# Output of a DFT surrogate for materials that may not exist (not simulated directly)

* V2O5 (C2/c): ML-r2SCAN meta-GGA B_0 134 GPa